Machine-learning estimates, not calculations

P4/nmm TaMoN(001)/Pm-3m CsAu(100) junction by surrogate r²SCAN+rVV10 (remark: this method failed a lab check: work of separation) -> work of separation 0.9 J/m²
P6_3/mmc Ru(0001)/R-3c FeBO3(0001) junction by surrogate r²SCAN+rVV10 (remark: this method failed a lab check: work of separation) -> work of separation 1.73 J/m²
Li(110) on CoSi(001) (FeSi structure) by surrogate r²SCAN+rVV10 (remark: this method has passed no lab check, and failed one on pairs that react) -> work of separation 2.26 J/m²
R-3m PdCoO2(0001)/P2_1/c MoO2(010) junction by surrogate r²SCAN+rVV10 -> work of separation 2.7 J/m²
I4/m Nb21S8(110)/P6_322 Ni3N(11-21) junction by surrogate r²SCAN+rVV10 -> work of separation 4.44 J/m²
Pm-3m HoHg(111)/P6_3mc CdSe(0001)A junction by surrogate r²SCAN+rVV10 (remark: this method failed a lab check: work of separation) -> work of separation 2.13 J/m²
Pm-3m SrTl(100)/Fd-3m LaRh2(100) junction by surrogate r²SCAN+rVV10 -> work of separation 2.23 J/m²
P-4m2 HgCdTe2(100) [zincblende (110)]/Fm-3m Mg2Ge(110) junction by surrogate r²SCAN+rVV10 -> work of separation 1.33 J/m²